## KAg2VS4 (I-42m), (103) surface
ML-r2SCAN+rVV10 results
surface energy γ: 0.38 J/m^2

## γ-dinickel orthosilicate(310) surface
ML-r²SCAN results
surface energy γ: 1.90 J/m^2